Source of all values: a machine-learned model estimating the named method's output, not calculations or measurements. Some random noise has been added.

The segregation energy (dopant energy at the best interface site minus that inside the semiconductor) for a single aluminum atom replacing Si at the NiAl/Si(110) interface (remark: an idealized interface), according to ML-predicted r2SCAN, is about -1.5 eV.
The entry for the PdCu3/Si(110) heterointerface hosting an interstitial ruthenium atom (remark: an idealized interface) records the ML-predicted r2SCAN interfacial segregation energy (energy at the preferred interface site, taking the semiconductor interior as zero) as -1.91 eV.
Density functional theory with ML-predicted r2SCAN puts the segregation energy for one carbon atom in place of a host Si atom at the Hf5Ge3/SiGe(100) interface (remark: an idealized interface) at -2.14 eV.
The short answer is that the ML-predicted r2SCAN interface segregation energy (referenced to the dopant inside the semiconductor, negative if the best interface site attracts it) for tellurium occupying one Si site at the PdGe/Si(100) interface (remark: an idealized interface) is -2.1 eV.
We report the ML-predicted r2SCAN segregation energy (final minus initial energy as the dopant leaves the semiconductor interior for the best interface site) for beryllium occupying one Ge site in the interfacial region of VSi2/Ge(111) (remark: an idealized interface) as -0.4 eV.
Next is gallium at a site normally held by Ge at an interface site in the LaSi/Ge(110) stack (remark: an idealized interface), where ML-predicted r2SCAN puts the interface segregation energy (referenced to the dopant inside the semiconductor, negative if the best interface site attracts it) at about -0.3 eV.
What does ML-predicted r2SCAN give for the segregation energy (final minus initial energy as the dopant leaves the semiconductor interior for the best interface site) of a substitutional gallium atom at an interface site in the SrGe/Si(110) stack (remark: an idealized interface)? -0.74 eV.
This section concerns LaZn5 on Ge(100) with a single gallium atom replacing Ge at the interface (remark: an idealized interface), whose interfacial dopant segregation energy in ML-predicted r2SCAN is about -0.46 eV.
Note on substitutional aluminum on the Si site at the plane of contact between HfRh3 and Si(111) (remark: an idealized interface): dopant segregation energy (best interface site relative to the semiconductor interior, negative if the interface is preferred) with ML-predicted r2SCAN is -1.3 eV.
For selenium at a site normally held by Si at the interface between Yb and Si(110) (remark: an idealized interface), the interfacial segregation energy (energy at the preferred interface site, taking the semiconductor interior as zero) expected from ML-predicted r2SCAN is -2.6 eV.
For reference, the ML-predicted r2SCAN interfacial dopant segregation energy for beryllium at a site normally held by Si in the interfacial region of Ti2Cu3 (relaxed from COD 1525232)/Si(110) (remark: an idealized interface) is -1.55 eV.
The value we adopt for the ML-predicted r2SCAN dopant segregation energy (positive if the dopant prefers the semiconductor interior to every interface site) of antimony at a site normally held by Si in the interfacial region of HfN/SiGe(110) (remark: an idealized interface) is about -1.10 eV.
The table lists the ML-predicted r2SCAN segregation energy (energy change on moving the dopant from inside the semiconductor to its most stable interface site) for substitutional phosphorus on the Ge site at the plane of contact between LaRh3 and Ge(100) (remark: an idealized interface) as about -1.49 eV.
For the energy of segregation (dopant at the optimal interface site minus dopant in the semiconductor) of an extra hydrogen atom between lattice sites at the buried interface of Ca5Ge3-covered Si(100) (remark: an idealized interface), ML-predicted r2SCAN yields -1.5 eV.
Within the ML-predicted r2SCAN approximation, the interface segregation energy (lowest-energy interface site minus semiconductor bulk site) for the germanium-on-Si substitution at the plane of contact between a-Hf0.5Zr0.5O1.45N0.36 and Si(100) (remark: an idealized interface; a learned potential made the glass) takes the value about 0.0 eV.
In this work, the minimum segregation energy (interface minus semiconductor interior, at the most favourable site) for one sulfur atom in place of a host Ge atom located at the Ge(100)/YPb3 boundary (remark: an idealized interface) at the ML-predicted r2SCAN level is -2.92 eV.
System: tin on the Si sublattice where NbNi3 meets Si(111) (remark: an idealized interface); functional: ML-predicted r2SCAN; best-site segregation energy (interface minus semiconductor interior): -0.23 eV.
For gallium on a host lattice site at the interface that Si(100) forms with a-Si0.9Ge0.1O2 (remark: an idealized interface; a learned potential made the glass), the ML-predicted r2SCAN segregation energy is 0.10 eV.
